{"formula": "Li2ZrCl6", "sg": "No. 148", "xc": "ML-r2SCAN+rVV10 shifted to the HSE06 gap", "ordinary-ray index of refraction at a wavelength of 589 nm": 1.89}
{"formula": "Bi2Ir2O7(100)/rhombohedral Ga2O3(0001)", "xc": "ML-r2SCAN+rVV10", "minimum atom–atom distance between film and substrate [Å]": 1.93}
{"formula": "Nd3MoO7", "sg": "No. 19", "xc": "ML-r2SCAN+U", "single-crystal elastic constant C13 [GPa]": 90}
{"formula": "LiY2IrO6", "sg": "No. 14", "case": "evaluated at temperature T = 300 K", "xc": "ML-r2SCAN", "four-phonon percentage of the total scattering rate of heat-carrying phonons": 7.5}
{"formula": "Li4TeO5", "sg": "P-1", "xc": "ML-r2SCAN shifted to the HSE06 gap", "direct absorption onset at α = 10 μm⁻¹ [eV]": 5.80}
{"formula": "HfSe2(0001) covered by GaAs(110)", "xc": "ML-r2SCAN+rVV10 with HSE06 band edges", "conduction band offset ΔEc (positive if lower in HfSe2) [eV]": 0.87}
{"formula": "Nb12Ni11B10", "sg": "P-6m2", "xc": "ML-r2SCAN", "cell volume per atom [Å³/atom]": 11.6}
{"formula": "Hg4H8N2O2S", "sg": "P-1", "xc": "ML-r2SCAN+rVV10 shifted to the HSE06 gap", "direct absorption onset at α = 1 μm⁻¹ [eV]": 2.65}
{"formula": "P-1 Ca2V2O7(101) on F-43m GaAs(110)", "xc": "ML-r2SCAN+rVV10 with HSE06 band edges", "conduction band offset ΔEc (positive if lower in GaAs) [eV]": -0.46}
{"formula": "In3Ga12Sn", "sg": "No. 123", "xc": "ML-r2SCAN", "solar absorptance αs (opaque) [%]": 10.5}
{"formula": "MgCa2Au6", "sg": "P42/mnm", "xc": "ML-r2SCAN", "reflectance at 550 nm [%]": 67.4}
{"formula": "GeAtRu3Br8", "sg": "P3221", "xc": "ML-r2SCAN+rVV10 shifted to the HSE06 gap", "long-wavelength birefringence": 0.227}
{"formula": "Ba2CuN2", "sg": "I4/mmm", "xc": "ML-r2SCAN", "net magnetic moment μ [μB/atom]": 0.016}
{"formula": "Zr6SnSi2", "sg": "No. 189", "xc": "ML-r2SCAN", "imaginary part of the interband dielectric function at 1.5 eV": 32.1}
{"formula": "ErRh4Si4", "sg": "No. 137", "xc": "ML-r2SCAN", "dip reflectivity R_dip [%]": 44.2}
{"formula": "Cs2TiCl5Br", "sg": "I4mm", "xc": "ML-r2SCAN+rVV10 shifted to the HSE06 gap", "direct absorption onset at α = 1 μm⁻¹ [eV]": 3.22}
{"formula": "LiNpAsO", "sg": "No. 129", "xc": "ML-r2SCAN", "vibrational Helmholtz energy A_vib at 1000 K [meV/atom]": -323}
{"formula": "Hg0.5625Zn0.3125Cd0.125S0.125Se0.875–GaAsSb (Sb content 93.75%) heterointerface (substrate: GaSb(110))", "xc": "ML-HSE06+SOC", "predicted Eg(GaAs0.0625Sb0.9375) [eV]": 0.494}
{"formula": "ordered Zr2In0.5Ga0.5C", "sg": "No. 187", "xc": "ML-r2SCAN", "imaginary part of the interband dielectric function at 1.25 eV": 21.5}
{"formula": "RaSb2O6", "sg": "No. 162", "case": "evaluated at temperature T = 300 K", "xc": "ML-r2SCAN", "lattice thermal diffusivity αL [mm²/s]": 4.1}
{"formula": "LiCu5Ta2Te8", "sg": "No. 115", "case": "evaluated at temperature T = 300 K", "xc": "ML-r2SCAN", "thermal-conductivity-weighted median phonon group velocity [km/s]": 1.49}
{"formula": "Ac3Cu4Ge4", "sg": "No. 2", "xc": "ML-r2SCAN", "electrical resistivity times electron mean free path (ρ·λ) for transport along the best axis [×10⁻¹⁶ Ω m²]": 24.0}
{"formula": "CaTiAs6", "sg": "P4/mmm", "xc": "ML-r2SCAN", "lowest principal unscreened plasma frequency [eV]": 2.60}
{"formula": "Ra3La2Nd4Hg3O15", "sg": "No. 71", "xc": "ML-r2SCAN+U", "vibrational Helmholtz energy A_vib at 100 K [meV/atom]": 38.7}
{"formula": "Bi2Te3", "sg": "No. 42", "xc": "ML-r2SCAN", "m*_DOS (electrons) [m0]": 0.251}
{"formula": "Al4SiS8", "sg": "No. 216", "xc": "ML-r2SCAN", "largest energy harvesting figure of merit e31,f²/ε [GPa]": 0.20}
{"formula": "SmIr3B2", "sg": "P6/mmm", "xc": "ML-r2SCAN", "single-crystal elastic constant C11 [GPa]": 450}
{"formula": "Ta5Ti2V5Si4", "sg": "No. 115", "xc": "ML-r2SCAN", "width of the energy range where the principal components of Re ε differ in sign [eV]": 0.000}
{"formula": "La3Nb3Si", "sg": "No. 44", "xc": "ML-r2SCAN", "single-crystal elastic constant C66 [GPa]": 24.0}
{"formula": "Zn3Ga2Ir8W2", "sg": "No. 9", "xc": "ML-r2SCAN", "cohesive energy including spin-orbit coupling [eV atom⁻¹]": 5.41}
{"formula": "Ca2Pt5ZnGe2", "sg": "No. 127", "xc": "ML-r2SCAN", "imaginary part of the interband dielectric function at 1 eV": 36.6}
{"formula": "Fm-3m LaS(100) on R-3 ZnTiO3(0001)", "xc": "ML-r2SCAN+rVV10 with HSE06 band edges", "remark": "this method failed a lab check", "p-type Schottky barrier height [eV]": 4.18}